Estimates, from a fitted model

# ML-estimated atomic volume Ω [Å³]; ML-estimated linear thermal expansion coefficient [ppm/K]; ML-estimated Debye temperature θ_D [K]; ML-estimated polycrystalline shear modulus [GPa]; ML-estimated enthalpy of formation from the elements [eV/atom]
Au5Be6Ca3FO16 is 11.81 10.2 375 47.4 -1.99
barium arsenide Ba3As11 is 27.7 14.0 207 19.1 -0.63
AsO5Te is 13.88 8.4 350 35.2 -1.26
AsClMo2O4 is 15.37 10.8 315 35.3 -1.61
As2CsMoO9Tl is 17.05 17.5 245 18.8 -1.68
Ir-Bi compound Ir0.25Bi0.75 is 27.7 10.6 152 31.5 -0.13
N2PPr2 is 18.36 10.1 319 51 -1.44
aluminum phosphide Al2P3 is 18.27 6.9 520 55 -0.58
tetragonal barium sodium lutetium oxide Ba4NaLuO8 (I4/mmm, no. 139) is 17.19 17.2 286 36.3 -2.71
orthorhombic strontium lanthanum oxide SrLa2O4 (Pnma, no. 62) is 16.68 12.7 363 48.6 -3.53
Ir3As2 is 15.27 8.2 255 77 -0.24
Ag4BiF4N is 15.51 23.6 175 16.3 -0.99
potassium rubidium niobium chloride K0.6Rb1.4NbCl6 is 28.6 35.1 156 6.3 -1.90
Al3F16FeMnSr is 12.44 9.8 471 40.5 -3.54
Sc5Bi2F21 is 14.43 8.0 365 33.5 -3.64
lutetium iron sulfide LuFeS3 is 19.75 12.0 270 33.1 -1.41
triclinic Bi2F12MgO4S2 (P-1, no. 2) is 14.19 21.2 240 14.8 -2.23
Ba2YFeSe5 is 27.6 14.5 213 22.4 -1.73
NbSbCo is 17.30 10.0 342 70 -0.32
orthorhombic Ba2La0.99Ta3Al0.01O11 (Immm, no. 71) is 14.53 9.7 373 67 -3.35
magnesium manganese chromium oxide Mg0.4Mn0.6Cr2O4 is 10.59 5.8 583 73 -2.46
Nd-In-Ag compound NdIn4Ag2 is 22.7 17.4 224 31.7 -0.36
ClO8PTm4 is 13.59 10.4 386 58 -3.58
K2GeH6Br3NO is 18.09 30.9 193 7.2 -0.97